Estimated by a model fitted to DFT

## tetragonal HfH₂(101)/hexagonal YCuO₂(10-10) interface
ML-predicted r2SCAN+rVV10 results
remark: this method failed a lab check: work of separation
work of interfacial separation: 1.3 J/m²

## InSe(0001) [P6₃/mmc]/trigonal BiPO₄(0001) interface
ML-predicted r2SCAN+rVV10 results
work of interfacial separation: 0.27 J/m²

## Cu(001) on top of Mo-terminated CuAl2-structured Mo₂B(001)
ML-predicted r2SCAN+rVV10 results
remark: this method has passed no lab check, and failed one on pairs that react
work of separation (WoS): 3.95 J/m²

## P63/mmc Ti2GaN(0001) on P21/c Ca3WO6(001)
ML-predicted r2SCAN+rVV10 results
remark: this method failed a lab check: work of separation
work of interfacial separation: 2.56 J/m²

## F-43m NiMnSb(111) on P3121 BiPO4(10-10)
ML-predicted r2SCAN+rVV10 results
remark: this method failed a lab check: work of separation
work of interfacial separation: 1.77 J/m²

## trigonal TiSe₂(0001)/rhombohedral GeSb₂Te₄(0001) interface
ML-predicted r2SCAN+rVV10 results
remark: this method failed a lab check: work of separation
work of interfacial separation: 0.29 J/m²

## Cmcm ScGe(010) on I4/mcm Pt3Ge(101)
ML-predicted r2SCAN+rVV10 results
work of interfacial separation: 3 J/m²

## H-phase Ti₂AlN(0001)/cubic ScPd₃(111) interface
ML-predicted r2SCAN+rVV10 results
work of interfacial separation: 4.21 J/m²

## Fd-3m Gd2Ti2O7(110) on Pm-3m Sr3BiN(110)
ML-predicted r2SCAN+rVV10 results
work of interfacial separation: 1.28 J/m²

## cubic PbF₂(111)/post-perovskite CaPtO₃(110) interface
ML-predicted r2SCAN+rVV10 results
work of interfacial separation: 1.24 J/m²

## cubic FeCo(110)/cubic SrZrO₃(100) interface
ML-predicted r2SCAN+rVV10 results
remark: this method failed a lab check: work of separation
work of interfacial separation: 1.37 J/m²

## Al(001) on top of wolframite-structured MgWO₄(−111)
ML-predicted r2SCAN+rVV10 results
remark: this method failed a lab check: a work of adhesion's change between two substrates
work of separation (WoS): 1.26 J/m²